Estimated by a model fitted to DFT

| formula | symmetry | case | method | remark | result |
|---|---|---|---|---|---|
| α-quartz SiO2 | - | nearest-neighbor pair of interstitial C and Li substituting for Si | ML-predicted HSE06 | shallow levels aren't counted | +2/+1 thermodynamic level (from VBM) 0.82 eV |
| HfZrO4 | - | As interstitial carrying total charge +1, ordered ferroelectric | ML-predicted HSE06 | - | rate-limiting migration barrier 1.27 eV |
| SiC | - | Ta_i, q = -1, 4H | surrogate HSE06 | - | energy barrier for diffusion (excluding formation) 2.27 eV |
| hexagonal BN | - | first-neighbour pair formed by a single N vacancy and F on the N sublattice | ML-predicted HSE06 | shallow levels aren't counted | +2/+1 ionization level above the VBM 1.56 eV |
| zircon, ZrSiO4 | - | N-on-O substitution paired with Fe at an interstitial site at nearest-neighbour distance | ML-predicted HSE06 | shallow levels aren't counted | charge transition level (+4/+3) below the conduction band minimum 5.96 eV |
| β-Si3N4 | - | nearest-neighbor pair of a Li_i interstitial and carbon at a nitrogen site | estimated HSE06 | shallow levels aren't counted | transition level above valence band (0/-2) 5.36 eV |
| zinc-blende SiGe | F-43m | one Sn atom in place of a host Ge atom paired with I substituting for Ge at nearest-neighbour distance, an ordered alloy | ML-estimated HSE06 | - | Fermi-level-dependent binding energy at the valence band's top -0.03 eV |
| α-Al2O3 | - | Sn_Al-Cu_i pair | surrogate HSE06 | - | binding energy (positive if they attract) (Sn_Al(+1) + Cu_i(+2) → Sn_Al–Cu_i(+3)) -0.9 eV |
| GaP | F-43m | 0 state of Se_P bound to a nearest-neighbour P vacancy, zinc-blende | ML-r2SCAN | - | migration barrier 2.8 eV |
| diamond | - | Br_C with a neighbouring V_C, q = -1 | surrogate r2SCAN | - | activation energy for migration 8.62 eV |
| bcc Nb | - | interstitial F atom | ML-predicted r2SCAN | - | migration barrier 0.76 eV |
| bixbyite Y2O3 | - | Sc at a site normally held by Y and the N_O substitutional defect on neighbouring sites | ML-HSE06 | - | energy released by the reaction N_O(+2) + Sc_Y(0) → N_O–Sc_Y(+2) 0.62 eV |
| monoclinic HfO2 | - | Ag on the Hf site paired with W in place of one Hf atom | ML-estimated HSE06 | - | binding energy (positive if they attract) (Ag_Hf(-3) + W_Hf(+1) → Ag_Hf–W_Hf(-2)) 0.96 eV |
| rutile TiO2 | - | nearest-neighbour pair of an interstitial Co atom and Cl on the O sublattice | ML-predicted HSE06 | shallow levels aren't counted | energy of the +3/+2 transition above the valence band top 2.21 eV |
| β-Ga2O3 | - | complex of a Sc_Ga substitution and a zirconium atom occupying a gallium site | ML-predicted HSE06 | - | binding energy (positive if they attract) (Sc_Ga(0) + Zr_Ga(+1) → Sc_Ga–Zr_Ga(+1)) 0.08 eV |
| zinc-blende GaSb | - | Sr_Ga-O_i pair | ML-estimated HSE06 | - | neutral binding energy 0.26 eV |
| fluorite CaF2 | - | single F interstitial directly beside Zn on the Ca sublattice | ML-HSE06 | - | charge-conserving binding energy for Zn_Ca(0) + F_i(-1) → Zn_Ca–F_i(-1) 0.39 eV |
| bixbyite Sc2O3 | - | interstitial Br atoms [-1] | estimated r2SCAN | - | migration barrier 1.71 eV |
| Si-I | - | nearest-neighbour pair of Pd substituting for Si and the Sn-on-Si substitution | estimated HSE06 | - | association energy for Pd_Si(-1) + Sn_Si(0) → Pd_Si–Sn_Si(-1) 0.13 eV |
| bixbyite indium oxide | - | In-site Hf adjacent to vanadium at an interstitial site | estimated HSE06 | shallow levels aren't counted | triple donor level (3+/2+) above E_v 1.98 eV |
| zinc-blende GaAs | - | Ga substituting for As with a single Fe atom replacing Ga as its nearest neighbour | ML-HSE06 | shallow levels aren't counted | position of the 0/-1 level above the VBM 0.5 eV |
| wurtzite AlN | P63mc | substitutional B on the Al sublattice paired with a Na_i interstitial | estimated HSE06 | - | association energy for B_Al(0) + Na_i(-1) → B_Al–Na_i(-1) 1.16 eV |
| wurtzite ZnO | P63mc | single Zn atom replacing O next to an extra H atom between lattice sites | ML-predicted HSE06 | shallow levels aren't counted | ε(+5/+3) above the valence band maximum 0.55 eV |
| wurtzite GaN | P63mc | Mn on the Ga sublattice and the Fe_Ga substitutional defect on neighbouring sites | surrogate HSE06 | - | energy lowering upon pairing, Fe_Ga(0) + Mn_Ga(+2) → Fe_Ga–Mn_Ga(+2) 0.06 eV |